Estimated by a model fitted to DFT

When the Be_C-Li_i pair in diamond is calculated with ML-HSE06, the complex binding energy with E_F at the valence band's top is 2.08 eV.
When a complex of F substituting for Si and Mn replacing a Si atom in Si-I is calculated with surrogate HSE06, the complex binding energy, F_Si(0) + Mn_Si(0) → F_Si–Mn_Si(0) is 1.96 eV.